# ML estimates for possibly hypothetical materials (not first-principles results)

Sr4SiGeO8 (space group P-1)
functional: ML-r2SCANh
optical dielectric constant: 2.99

Bi(SeO3)Cl (space group Pnma)
functional: ML-HSE06, on the structure from r2SCAN+U
optical dielectric constant: 3.95

K2AgNbSe4 (space group Fddd)
functional: ML-DFT (r2SCAN)
clamped-ion permittivity ε∞ computed with the r2SCAN functional: 4.79

Mn3Al7O13I (space group F-43c)
functional: ML-r2SCAN+U and HSE06
optical dielectric constant: 3.29

Ca6ZrV6Ni3CO28 (space group P1)
functional: ML-HSE06, on the structure from r2SCAN
optical dielectric constant: 3.83

Tl4GaI5 (space group I4)
functional: ML-hybrid DFT (HSE06)
optical dielectric constant: 5.97

Mg5VN5 (space group Pbcm)
functional: ML-DFT (r2SCAN)
optical dielectric constant: 5.68

Na15BaIn4O9F11 (space group Pna2_1)
functional: ML-DFT (r2SCAN)
clamped-ion permittivity ε∞ computed with the r2SCAN functional: 2.62

La4Pb3O12 (space group Imma)
functional: ML-r2SCANh
optical dielectric constant: 4.62

K2MnNb6F18 (space group R-3)
functional: ML-r2SCAN+U and HSE06
optical dielectric constant: 3.01

K3AgW2S8 (space group R-3)
functional: ML-hybrid DFT (HSE06)
optical dielectric constant: 4.63

Gd2VO5 (space group C2/c)
functional: ML-HSE06, on the structure from r2SCAN+U+rVV10
optical dielectric constant: 3.94

InS3 (space group Cmcm)
functional: ML-r2SCAN and r2SCAN+rVV10
optical dielectric constant: 6.78

Pm7Mn9O28 (space group Cm)
functional: ML-hybrid DFT (HSE06)
optical dielectric constant: 6.62

PrOCl (space group P4/nmm)
functional: ML-hybrid DFT (HSE06)
optical dielectric constant: 3.90

AsBrF2 (space group Pca2_1)
functional: ML-DFT (r2SCAN)
clamped-ion permittivity ε∞ computed with the r2SCAN functional: 2.74

Mg5CdSeS5 (space group P-1)
functional: ML-hybrid DFT (HSE06)
optical dielectric constant: 5.12

MgAl2V3O8 (space group R-3m)
functional: ML-DFT (r2SCAN)
clamped-ion permittivity ε∞ computed with the r2SCAN functional: 5.51

Cs2PdS2 (space group Immm)
functional: ML-DFT (r2SCAN)
clamped-ion permittivity ε∞ computed with the r2SCAN functional: 5.35

Be2SnNiSe4 (space group I-4)
functional: ML-DFT (r2SCAN)
optical dielectric constant: 10.7

Mg7Sn2Sb2 (space group R-3m)
functional: ML-r2SCAN and r2SCAN+rVV10
optical dielectric constant: 14.4

Al5As3Se3 (space group Pmm2)
functional: ML-r2SCANh
optical dielectric constant: 6.43

Ni3Mn9O16 (space group P1)
functional: ML-r2SCAN+U and HSE06
optical dielectric constant: 5.36

Ba4Mo2O9 (space group P-3c1)
functional: ML-DFT (r2SCAN)
optical dielectric constant: 4.84